Values estimated by a neural network for real and hypothetical materials.

Hf4InC2Ga (space group P-6m2) was studied in ML-DFT (r2SCAN), where its bulk modulus equals 145 GPa.